Rough figures, taken from calculations and perturbed at random

With approximate HSE06, we obtain for Mg on Zn's site next to interstitial H in crystalline InGaZnO4, with Ga and Zn ordered in rows a binding energy of the complex formed via Mg_Zn(0) + H_i(+1) → Mg_Zn–H_i(+1) of 0.11 eV. Calculations on a complex of O replacing a C atom and a P_Si substitution in zinc-blende SiC with approximate HSE06 yield a binding energy associated with O_C(0) + P_Si(+1) → O_C–P_Si(+1) of 0.73 eV. Calculations on the V_Al-V_N complex in wurtzite AlN with approximate HSE06 (remark: v_Al can rearrange into a lower defect) yield a binding energy (positive if they attract) (v_Al(-1) + v_N(+1) → v_Al–v_N(0)) of 3.17 eV. Calculations on a nearest-neighbor pair of a Zn_Ga substitution and Ti substituting for Ga in β-Ga2O3 with approximate HSE06 yield an equilibrium binding energy at the conduction band's bottom of -0.47 eV. With approximate HSE06, we obtain for Si substituting for Hf paired with an O vacancy in monoclinic HfO2 (space group P21/c) a fixed-charge binding energy for Si_Hf(0) + v_O(0) → Si_Hf–v_O(0) of 0.75 eV. Calculations on a complex of Zn replacing a Ga atom and a H atom at an interstitial site in wurtzite GaN with approximate HSE06 yield a binding energy for E_F pinned at the conduction band's bottom of 0.68 eV. With approximate HSE06, we obtain for one C atom in place of a host Al atom and the Zn-on-Al substitution side by side in corundum (Al2O3) a charge-neutral pair binding energy of 4.68 eV. Calculations on the C_O substitutional defect next to the Sr_Hf substitutional defect in Hf0.5Zr0.5O2 in hafnia's polar orthorhombic form, with Hf and Zr in alternate (001) planes with approximate HSE06 yield a complex binding energy for total charge -2 of 0.6 eV. With approximate HSE06, we obtain for the As_Ge-H_i complex in diamond-cubic Ge a Fermi-level-dependent binding energy at the valence band's top of 0.15 eV. Calculations on C at a site normally held by Si immediately neighbouring substitutional N on the Si site in diamond cubic Si with approximate HSE06 yield a binding energy (positive if they attract) (C_Si(0) + N_Si(0) → C_Si–N_Si(0)) of 0.71 eV. Calculations on a vacancy of O next to a vacancy of Zr in monoclinic ZrO2 with approximate HSE06 (remark: the host may rearrange around v_O–v_Zr(0); the host may rearrange around v_Zr(-2); v_Zr can rearrange into a lower defect) yield a charge-conserving binding energy for v_O(+2) + v_Zr(-2) → v_O–v_Zr(0) of 2.03 eV. With approximate HSE06, we obtain for an extra H atom between lattice sites next to Cl at a site normally held by Se in zinc-blende ZnSe (space group F-43m) (remark: Cl_Se–H_i(+2) is lower with its parts further apart) an energy lowering upon pairing, Cl_Se(+1) + H_i(+1) → Cl_Se–H_i(+2) of 0.03 eV.